Estimates, from a fitted model

Columns: ML-estimated highest optical phonon frequency [cm⁻¹]; ML-estimated elastic modulus E [gigapascals]; ML-estimated polycrystalline shear modulus [GPa]
ordered Br₆Cl₀.₅I₀.₅Rb₂Re = 274 13.9 5.3
Rb2PdCl4 = 328 18.3 7.4
K2SbHCl6 = 881 15.9 6.2
LiGe₂O₄ = 861 112 43
KS2 = 516 20.4 7.9
manganese thallium iodide (MnTl₂I₆) = 169 18.8 7.3
Cu2Sn = 218 109 40
La₄Ni₃Pt₄S₃O₂₂ = 1093 97 37
SrSc₂(TeO₃)₄ = 813 67 27
zinc cobalt oxide (Zn₀.₆₅Co₀.₃₅O) = 560 132 49
Rb₂Ti₃B₂O₁₀ = 1259 160 61
lanthanum oxide (La₃O₄) [No. 220] = 407 114 42
gallium manganese oxide (GaMnO₂) = 605 141 56
PbS2 = 471 63 25
Cs₂MnHS₆O₆ = 1405 25.9 10
P₂S₃ = 557 27.0 11
TaP₂O = 674 198 80
F₅RbZr = 618 40.4 16
potassium lead fluoride (K₂PbF₆) = 515 29.1 12
AgTe₂Cl = 200 25.7 10
Ge₄I₂ = 249 36.8 15
Cs₂RbFeN₆O₆ [No. 14] = 1659 29.8 11
K2La2Ge3S10 = 441 37.1 15
ordered K₁.₅Li₀.₅MoO₄ = 939 35.1 14